# Neural-network predictions

[ML-DFT-r2SCAN] holmium antimonide Ho5Sb3 (P4/ncc): E_form = -1.05 eV atom⁻¹
[ML-DFT-r2SCAN] Y2Zn2In intermetallic (P4/mbm): E_form = -0.51 eV atom⁻¹
[ML-DFT-PBEsol] Ti4Hf4BN4O3 (F-43m): E_form = -2.07 eV atom⁻¹
[ML-DFT-r2SCAN] Ca3Ag2Zn7 intermetallic (R-3m): E_form = -0.26 eV atom⁻¹
[ML-DFT-r2SCAN] ScNiAg intermetallic (Amm2): E_form = -0.28 eV atom⁻¹
[ML-DFT-r2SCAN] strontium bismuth indium oxide Sr2BiInO6 (Pn-3): E_form = -2.14 eV atom⁻¹
[ML-r2SCAN+rVV10] lanthanum carbide La4C3 (R-3m): E_form = -0.15 eV atom⁻¹
[ML-DFT-HSE06] barium titanium oxide Ba2TiO4 (I4/mmm): E_form = -3.10 eV atom⁻¹